formula; space group; functional; remark; result
melt-quenched amorphous Al2O3–MgO (92.3 mol% Al2O3, 7.7 mol% MgO); -; ML-r2SCAN with HSE06's shift; "a learned potential made the glass; this method failed a lab check"; optical constant n at 633 nm 1.672
cubic Ba2GdO6Pa; Fm-3m; ML-r²SCAN; -; electron density-of-states effective mass 29 m₀